At the ML-r²SCAN with hybrid band edges level, amorphous Mg0.6Sm0.4O1.2 on 4H-SiC (remark: a learned potential made the glass; this method failed a lab check; 4f levels left out) shows a CBO (Mg0.6Sm0.4O1.2 relative to 4H-SiC) of -0.08 eV. According to ML-r²SCAN with hybrid band edges, 4H-SiC with a B0.8Tm0.2O1.5 overlayer (remark: a learned potential made the glass; this method failed a lab check; 4f levels left out) has a CBO (B0.8Tm0.2O1.5 relative to 4H-SiC) of 2.46 eV. At the ML-r²SCAN with hybrid band edges level, SiGe3 with a Si0.3Hf0.7O2 overlayer (remark: a learned potential made the glass; this method failed a lab check) shows a CBO (Hf0.7Si0.3O2 relative to SiGe3) of 2.70 eV. According to ML-r²SCAN with hybrid band edges, amorphous Ta0.7Si0.3O2.35 on monolayer MoS2 (remark: a learned potential made the glass; this method failed a lab check) has a CBO (Ta0.7Si0.3O2.35 relative to MoS2) of 1.23 eV. At the ML-r²SCAN with hybrid band edges level, silicon with an Al0.5P0.5O1.45N0.36 overlayer (remark: a learned potential made the glass; this method failed a lab check) shows a CBO (Al0.5P0.5O1.45N0.36 relative to Si) of 2.58 eV. At the ML-r²SCAN with hybrid band edges level, gallium nitride with a Si0.8B0.2O1.9 overlayer (remark: a learned potential made the glass; this method failed a lab check) shows a CBO (Si0.8B0.2O1.9 relative to GaN) of 4.19 eV. At the ML-r²SCAN with hybrid band edges level, molybdenum disulfide monolayer with a Hf0.9Si0.1O1.22N0.52 overlayer (remark: a learned potential made the glass; this method failed a lab check) shows a CBO (Hf0.9Si0.1O1.22N0.52 relative to MoS2) of 1.92 eV. At the ML-r²SCAN with hybrid band edges level, 4H-SiC with a Tb0.6Mg0.4O0.95N0.24 overlayer (remark: a learned potential made the glass; this method failed a lab check; 4f levels left out) shows a CBO (Tb0.6Mg0.4O0.95N0.24 relative to 4H-SiC) of -0.28 eV.